| Compound | Method | Remark | Hole barrier from the first layer into the second [eV] |
|---|---|---|---|
| PbSnO$_3$–La$_{0.5}$Y$_{0.5}$ScO$_3$ heterointerface, pseudomorphic on BiInO$_3$(001) | an ML model of a dielectric-dependent hybrid+SOC | this method failed a lab check | 0.54 |
| NaTa$_{0.5}$Sb$_{0.5}$O$_3$–PbZr$_{0.25}$Ti$_{0.75}$O$_3$ heterointerface, pseudomorphic on K$_{0.5}$Na$_{0.5}$Ta$_{0.75}$Nb$_{0.25}$O$_3$(001) | an ML model of a dielectric-dependent hybrid+SOC | this method failed a lab check | -1.61 |
| LaScO$_3$–BiLuO$_3$ heterointerface, pseudomorphic on SrSnO$_3$(001) | an ML model of a dielectric-dependent hybrid+SOC | this method failed a lab check | -1.06 |
| SrHf0.5Sn0.5O3/SrHfO3 on SrTiO3(001) | an ML model of a dielectric-dependent hybrid+SOC | this method failed a lab check | -0.23 |
| β-Al$_{1.25}$In$_{0.25}$Ga$_{0.5}$O$_3$–β-(Al$_{0.75}$Ga$_{0.25}$)$_2$O$_3$ heterointerface, pseudomorphic on β-Al$_{0.5}$In$_{0.5}$GaO$_3$(010) | an ML model of a dielectric-dependent hybrid+SOC | this method failed a lab check | 0.00 |
| LaAl$_{0.5}$Lu$_{0.5}$O$_3$–SrSn$_{0.5}$Ti$_{0.5}$O$_3$ heterointerface, pseudomorphic on K$_{0.5}$Ag$_{0.5}$NbO$_3$(001) | an ML model of a dielectric-dependent hybrid+SOC | this method failed a lab check | 0.56 |
| β-Al$_{0.75}$In$_{0.25}$GaO$_3$–β-(Al$_{0.75}$Ga$_{0.25}$)$_2$O$_3$ heterointerface, pseudomorphic on β-Ga$_2$O$_3$($\bar{2}$01) | an ML model of a dielectric-dependent hybrid+SOC | this method failed a lab check | 0.42 |
| BaTiO$_3$–Ba$_{0.5}$Sr$_{0.5}$Zr$_{0.75}$Sn$_{0.25}$O$_3$ heterointerface, pseudomorphic on SrHf$_{0.75}$Ti$_{0.25}$O$_3$(001) | an ML model of a dielectric-dependent hybrid+SOC | this method failed a lab check | 0.92 |
| β-Al$_2$O$_3$–β-(In$_{0.25}$Ga$_{0.75}$)$_2$O$_3$ heterointerface, pseudomorphic on β-Al$_{1.5}$In$_{0.25}$Ga$_{0.25}$O$_3$($\bar{2}$01) | an ML model of a dielectric-dependent hybrid+SOC | this method failed a lab check | -0.78 |
| PbTiO3/K0.5Ag0.5NbO3 on PrScO3(001) | an ML model of a dielectric-dependent hybrid+SOC | this method failed a lab check | 0.69 |
| SrHfO$_3$–Ba$_{0.5}$Sr$_{0.5}$ZrO$_3$ heterointerface, pseudomorphic on PbZr$_{0.5}$Hf$_{0.5}$O$_3$(001) | an ML model of a dielectric-dependent hybrid+SOC | this method failed a lab check | -0.05 |
| BiGa$_{0.75}$Sc$_{0.25}$O$_3$–Ba$_{0.5}$Ca$_{0.5}$TiO$_3$ heterointerface, pseudomorphic on BaSn$_{0.25}$Ti$_{0.75}$O$_3$(001) | an ML model of a dielectric-dependent hybrid+SOC | this method failed a lab check | 0.64 |
| β-Al$_{0.5}$In$_{0.5}$GaO$_3$–β-(Al$_{0.125}$Ga$_{0.875}$)$_2$O$_3$ heterointerface, pseudomorphic on β-Al$_{0.75}$Ga$_{1.25}$O$_3$(010) | an ML model of a dielectric-dependent hybrid+SOC | this method failed a lab check | 0.25 |
| K$_{0.5}$Na$_{0.5}$TaO$_3$–Sr$_{0.5}$Pb$_{0.5}$Zr$_{0.5}$Hf$_{0.5}$O$_3$ heterointerface, pseudomorphic on CaHf$_{0.75}$Ti$_{0.25}$O$_3$(001) | an ML model of a dielectric-dependent hybrid+SOC | this method failed a lab check | -1.14 |
| β-Al0.75In0.25GaO3/β-Al1.5In0.5O3 on β-Al1.25Ga0.75O3(001) | an ML model of a dielectric-dependent hybrid+SOC | this method failed a lab check | 0.19 |
| BiAl0.75Sc0.25O3/Ba0.5Sr0.5Zr0.5Ge0.5O3 interface on La0.5Y0.5ScO3(001) | an ML model of a dielectric-dependent hybrid+SOC | this method failed a lab check | 0.99 |
| β-Al$_{0.25}$In$_{0.25}$Ga$_{1.5}$O$_3$–β-(In$_{0.125}$Ga$_{0.875}$)$_2$O$_3$ heterointerface, pseudomorphic on β-Al$_{0.75}$Ga$_{1.25}$O$_3$(001) | an ML model of a dielectric-dependent hybrid+SOC | this method failed a lab check | 0.00 |
| Sr$_{0.5}$Ca$_{0.5}$SnO$_3$–KTaO$_3$ heterointerface, pseudomorphic on YScO$_3$(001) | an ML model of a dielectric-dependent hybrid+SOC | this method failed a lab check | -0.48 |
| Na$_{0.5}$Ag$_{0.5}$NbO$_3$–KTa$_{0.5}$Nb$_{0.5}$O$_3$ heterointerface, pseudomorphic on KTa$_{0.5}$Nb$_{0.5}$O$_3$(001) | an ML model of a dielectric-dependent hybrid+SOC | this method failed a lab check | 0.59 |
| β-Al0.5In0.25Ga1.25O3/β-Al0.75In0.25GaO3 on β-Ga2O3(010) | an ML model of a dielectric-dependent hybrid+SOC | this method failed a lab check | 0.08 |
| β-Al$_{0.75}$In$_{0.5}$Ga$_{0.75}$O$_3$–β-AlIn$_{0.5}$Ga$_{0.5}$O$_3$ heterointerface, pseudomorphic on β-Al$_{1.25}$In$_{0.5}$Ga$_{0.25}$O$_3$($\bar{2}$01) | an ML model of a dielectric-dependent hybrid+SOC | this method failed a lab check | 0.07 |
| BaSnO$_3$–KNbO$_3$ heterointerface, pseudomorphic on Sr$_{0.5}$Pb$_{0.5}$Zr$_{0.75}$Ti$_{0.25}$O$_3$(001) | an ML model of a dielectric-dependent hybrid+SOC | this method failed a lab check | -0.66 |
| LaScO$_3$–LaAl$_{0.5}$Lu$_{0.5}$O$_3$ heterointerface, pseudomorphic on BaSn$_{0.75}$Ge$_{0.25}$O$_3$(001) | an ML model of a dielectric-dependent hybrid+SOC | this method failed a lab check | -0.23 |
| NaTa$_{0.75}$Sb$_{0.25}$O$_3$–BaSnO$_3$ heterointerface, pseudomorphic on BiIn$_{0.75}$Lu$_{0.25}$O$_3$(001) | an ML model of a dielectric-dependent hybrid+SOC | this method failed a lab check | 0.32 |
| β-In0.25Ga1.75O3/β-Al0.75In0.5Ga0.75O3 on β-Al0.5Ga1.5O3(−201) | an ML model of a dielectric-dependent hybrid+SOC | this method failed a lab check | -0.16 |
| K$_{0.5}$Na$_{0.5}$NbO$_3$–Sr$_{0.5}$Pb$_{0.5}$HfO$_3$ heterointerface, pseudomorphic on KTaO$_3$(001) | an ML model of a dielectric-dependent hybrid+SOC | this method failed a lab check | -0.75 |
| BiScO3/CaZr0.5Ti0.5O3 interface on BiAl0.5Lu0.5O3(001) | an ML model of a dielectric-dependent hybrid+SOC | this method failed a lab check | 1.23 |
| Ba0.5Pb0.5HfO3/LaAl0.25Sc0.75O3 on PbZr0.75Ti0.25O3(001) | an ML model of a dielectric-dependent hybrid+SOC | this method failed a lab check | 0.40 |
| KNbO$_3$–Ba$_{0.5}$Pb$_{0.5}$Zr$_{0.75}$Ge$_{0.25}$O$_3$ heterointerface, pseudomorphic on NaNbO$_3$(001) | an ML model of a dielectric-dependent hybrid+SOC | this method failed a lab check | -0.86 |
| β-(Al$_{0.75}$Ga$_{0.25}$)$_2$O$_3$–β-AlGaO$_3$ heterointerface, pseudomorphic on β-AlIn$_{0.5}$Ga$_{0.5}$O$_3$(001) | an ML model of a dielectric-dependent hybrid+SOC | this method failed a lab check | -0.16 |
| PbHf$_{0.5}$Ge$_{0.5}$O$_3$–CaHfO$_3$ heterointerface, pseudomorphic on LaGaO$_3$(001) | an ML model of a dielectric-dependent hybrid+SOC | this method failed a lab check | 1.04 |
| β-(Al$_{0.75}$In$_{0.25}$)$_2$O$_3$–β-(In$_{0.125}$Ga$_{0.875}$)$_2$O$_3$ heterointerface, pseudomorphic on β-Al$_{1.5}$Ga$_{0.5}$O$_3$($\bar{2}$01) | an ML model of a dielectric-dependent hybrid+SOC | this method failed a lab check | -0.17 |